Output of a DFT surrogate for possibly hypothetical materials

We ran ML-r²SCAN on Ba₃RaSr₆O₁₀ (space group P1̄) and found that its effective mass (holes) is 1.59 m_e.
We ran ML-r²SCAN on Dy₂SiO₅ (space group C2/c) and found that its effective mass (holes) is 4.4 m_e.
When Cs2RbKBr4 (space group P2/m) is calculated with ML-r²SCAN+rVV10, the effective mass (holes) is 3.2 m_e.
When La₂GeO₄(CO₃) (space group P1̄) is calculated with ML-r²SCAN, the effective mass (holes) is 4.2 m_e.
When ScMn₄Tl₃F₂₈ (space group I4̄m2) is calculated with ML-r²SCAN, the effective mass (holes) is 15.8 m_e.
When Sr5As3F (space group F-43m) is calculated with ML-r²SCAN, the effective mass (holes) is 1.84 m_e.
We ran ML-r²SCAN on K₃Sr₂TaS₆ (space group C2/m) and found that its effective mass (holes) is 1.55 m_e.
We ran ML-HSE06 with spin-orbit coupling where it matters, averaged at 300 K, over all directions on Ag₃NbSe₄ (space group P4̄3m) and found that its HSE06 mean hole effective mass mh* is 0.66 m_e.
We ran ML-r²SCAN on PaVO4F (space group C2/m) and found that its effective mass (holes) is 8.7 m_e.
When MgTiCu₃Ge₃O₁₂ (space group P2₁/c) is calculated with ML-r²SCAN, the effective mass (holes) is 10.3 m_e.
When Rb₃Re₂NCl₁₀ (space group I4/mmm) is calculated with ML-r²SCAN+rVV10, the effective mass (holes) is 5.6 m_e.
When ZnBeO₂ (space group P4̄m2) is calculated with ML-r²SCAN, the effective mass (holes) is 1.39 m_e.
We ran ML-r²SCAN on Lu₂Zn₂O₅ (space group P2₁/c) and found that its effective mass (holes) is 2.01 m_e.
When SnTa₂O₆ (space group Cc) is calculated with ML-r²SCAN, the effective mass (holes) is 2.41 m_e.
When ordered CaZr₀.₅Ti₀.₅O₃ (space group P2₁/c) is calculated with ML-r²SCAN, the effective mass (holes) is 3.9 m_e.
When Be₂Pb(OH)₈ (space group P4̄m2) is calculated with ML-r²SCAN, the effective mass (holes) is 3.9 m_e.
We ran ML-r²SCAN+rVV10 on Cs₂PbI₂Cl₄ (space group I4/mmm) and found that its effective mass (holes) is 1.25 m_e.
We ran ML-r²SCAN on Ag3VS4 (space group I-42m) and found that its effective mass (holes) is 1.00 m_e.
We ran ML-r²SCAN+rVV10 on K₂Ru₃Br₉Cl₁₃ (space group Pmmn) and found that its effective mass (holes) is 4.8 m_e.
We ran ML-r²SCAN+rVV10 on ZrIBr₂ (space group C2) and found that its effective mass (holes) is 1.80 m_e.
When Li₄ZnO₃ (space group P1̄) is calculated with ML-r²SCAN, the effective mass (holes) is 3.02 m_e.
We ran ML-r²SCAN+rVV10 on LiVP₂Se₆ (space group P2/c) and found that its effective mass (holes) is 2.65 m_e.
We ran ML-r²SCAN+rVV10 on Ca₂LaAlTe₅ (space group Cmc2₁) and found that its effective mass (holes) is 0.83 m_e.
We ran ML-r²SCAN+rVV10 on SrK2Cl4 (space group R3) and found that its effective mass (holes) is 7.7 m_e.